Neural-network predictions for known or invented materials (not calculations):

Task: estimate the ML-r2SCAN+rVV10 with HSE06 band edges result for a Hg-site vacancy (V_Hg) in HgMgSe2 in P-4m2 (in the growth that favours it most) (remark: further charges may be stable).
Answer: formation energy for E_F in the middle of the band gap 1.8 eV

Q: What does ML-r2SCAN with HSE06 band edges give for a WIr/c-BN(110) Schottky contact (remark: this method failed a lab check)?
A: The Schottky barrier height for electrons is 3.2 eV.

Task: estimate the ML-r2SCAN+rVV10 result for Li3BaSr2Bi3 in Amm2.
Answer: formation energy -1.0 eV per atom

Q: What does ML-HSE06 give for Li incorporated on the Sr sublattice (Li_Sr) in tristrontium tungstate in R-3 (remark: further charges may be stable)?
A: The E(+/0) - E_VBM is 1.0 eV.

Task: estimate the ML-r2SCAN+rVV10 with HSE06 band edges result for Fm-3m TaN(100) on P42/nmc ZrO2(001) (remark: this method failed a lab check).
Answer: Schottky barrier height for electrons 0.9 eV

Task: estimate the ML-r²SCAN result for Rb3YBi2O6 in P-3m1.
Answer: electron effective mass 1.0 m_e

Task: estimate the ML-HSE06 result for Bi2MgSe4 in P4_2/mbc.
Answer: predicted bandgap energy 1.3 eV

Task: estimate the ML-r²SCAN result for the HfO2–AlTa interface, with 2 interfacial O atoms per nm² (remark: a learned potential made the glass; this method failed a lab check).
Answer: effective workfunction Φ_eff 3.7 eV